La2YAg in P4/mmm
functional: ML-r²SCAN
sunlight absorbed by an opaque piece: 37.1 %

PtRh3Sr2Si4 in No. 115
functional: ML-r²SCAN
reflectance (550 nm): 53.4 %